These notes report only estimates from a machine-learned model of what the named methods would give, not calculations or measurements. Some random noise has been added.

If estimated r2SCAN is used for substitutional Sn at the plane of contact between Zr and Ge(111) (remark: an idealized interface), the resulting segregation energy is -0.4 eV.
The estimated r2SCAN value of the interface segregation energy (referenced to the dopant inside the semiconductor, negative if the best interface site attracts it) for the Ru_i defect at an interface site in the LuSi/SiGe(001) stack (remark: an idealized interface) is -1.7 eV.
The predicted segregation energy (final minus initial energy as the dopant leaves the semiconductor interior for the best interface site) for the V2C/Si(001) interface with N on a host lattice site (remark: an idealized interface), using estimated r2SCAN, is about -2.27 eV.
System: the Cu interstitial sitting between the Er5Si3 film and the Ge(001) surface (remark: an idealized interface); functional: estimated r2SCAN; energy of segregation (dopant at the optimal interface site minus dopant in the semiconductor): -1.7 eV.
For a system consisting of a single Li interstitial at an interface site in the amorphous Si0.7Ge0.3O2/Si(001) stack (remark: an idealized interface; a learned potential made the glass), the estimated r2SCAN segregation energy (final minus initial energy as the dopant leaves the semiconductor interior for the best interface site) is -3.1 eV.
The predicted best-site segregation energy for the Na interstitial at the interface that Si(001) forms with BaSi6 (relaxed from COD 8103027) (remark: an idealized interface), using estimated r2SCAN, is -1.9 eV.
When one C atom in an interstitial position at the plane of contact between amorphous La0.8Si0.2O1.6 and Si(001) (remark: an idealized interface; a learned potential made the glass) is treated with estimated r2SCAN, the interface segregation energy (lowest-energy interface site minus semiconductor bulk site) is -2.30 eV.
[estimated r2SCAN] The dopant segregation energy for Pt2Ge on Ge(001) with an extra Cl atom between lattice sites at the interface (remark: an idealized interface) is -1.1 eV.
The estimated r2SCAN prediction for the energy of segregation (dopant at the optimal interface site minus dopant in the semiconductor) of one Zn atom in place of a host Ge atom placed at the Sc-on-Ge(111) interface (remark: an idealized interface) is -0.7 eV.
As for a single Bi atom replacing Si at the interface of ScSi (CrB type) on SiGe(001) (remark: an idealized interface), the interfacial dopant segregation energy with estimated r2SCAN comes out at -1.0 eV.
Modelling Ru at an interstitial site at the interface that SiGe(110) forms with ErZn12 (remark: an idealized interface) with estimated r2SCAN, one finds that the bulk-to-interface transfer energy (dopant energy at the best interface site minus that in the semiconductor) is -2.06 eV.
The value we adopt for the estimated r2SCAN segregation energy (best interface site versus semiconductor bulk, negative values favour pile-up) of the Sc2Pt/Si(001) heterointerface hosting the Mg-on-Si substitution (remark: an idealized interface) is -3.1 eV.
Our estimated r2SCAN estimate of the interface segregation energy for the Re/Si(110) heterointerface hosting one Pd atom in an interstitial position (remark: an idealized interface) is -2.03 eV.
The entry for an extra Cr atom between lattice sites located at the SiGe(001)/Eu boundary (remark: an idealized interface) records the estimated r2SCAN segregation energy as -2.5 eV.
